These calculated values have been blurred a little, so none is exact

3C-carborundum, defect pair of a silicon monovacancy and nitrogen replacing carbon / approximate hybrid DFT (HSE06) (remark: v_Si(+1) can rearrange into a lower defect; v_Si can rearrange into a lower defect) / pair binding energy for Fermi energy at the valence band edge (positive means attraction) 0.49 eV
cassiterite (tin(IV) oxide), defect pair of indium replacing tin and fluorine replacing oxygen / approximate hybrid DFT (HSE06) / pair binding energy for Fermi energy at the conduction band edge (positive means attraction) 0.87 eV
monoclinic zirconium(IV) oxide, defect pair of silicon replacing zirconium and chlorine replacing oxygen / approximate hybrid DFT (HSE06) / pair binding energy for neutral pair from neutral constituents (positive means attraction) 0.91 eV
anatase titanium(IV) oxide in I41/amd, defect pair of magnesium replacing titanium and fluorine replacing oxygen / approximate hybrid DFT (HSE06) / pair binding energy for neutral pair from neutral constituents (positive means attraction) 2.79 eV
indium monophosphide (InP), defect pair of antisite phosphorus on the indium sublattice and nitrogen replacing phosphorus / approximate hybrid DFT (HSE06) / pair binding energy for neutral pair from neutral constituents (positive means attraction) 1.27 eV
gallium mononitride (GaN), defect pair of silicon replacing gallium and oxygen replacing nitrogen / approximate hybrid DFT (HSE06) / pair binding energy for neutral pair from neutral constituents (positive means attraction) -0.86 eV
Si2N2O in Cmc21, B on Si's site next to P on Si's site / approximate hybrid DFT (HSE06) (remark: some electrons of B_Si–P_Si(-4) may be the host's own; B_Si–P_Si(-4) may not be converged; the host may rearrange around B_Si–P_Si(-4); some electrons of P_Si(-3) may be the host's own) / pair binding energy for Fermi energy at the conduction band edge (positive means attraction) -1.21 eV
cubic diamond (carbon), defect pair of a silicon substitutional and a silicon substitutional / approximate hybrid DFT (HSE06) / pair binding energy for Si_C (q = 0) + Si_C (q = 0) + 2 e⁻ -> (Si_C-Si_C) (q = -2) (positive means attraction) -2.52 eV
magnesium monoxide (MgO), defect pair of scandium replacing magnesium and sodium replacing magnesium / approximate hybrid DFT (HSE06) / pair binding energy for Fermi energy at the valence band edge (positive means attraction) 0.12 eV
monoclinic gallium sesquioxide, defect pair of a gallium monovacancy and silicon replacing gallium / approximate hybrid DFT (HSE06) (remark: Si_Ga–v_Ga can rearrange into a lower defect; v_Ga can rearrange into a lower defect) / pair binding energy for neutral pair from neutral constituents (positive means attraction) 3.01 eV
2H-MoS2 in P63/mmc, C on S's site next to Se on S's site / approximate hybrid DFT (HSE06) / pair binding energy for Fermi energy at mid-gap (positive means attraction) 0.13 eV
β-trisilicon tetranitride, defect pair of a nitrogen monovacancy and titanium replacing silicon / approximate hybrid DFT (HSE06) / pair binding energy for Ti_Si (q = 0) + V_N (q = +3) -> (Ti_Si-V_N) (q = +3) (positive means attraction) 0.87 eV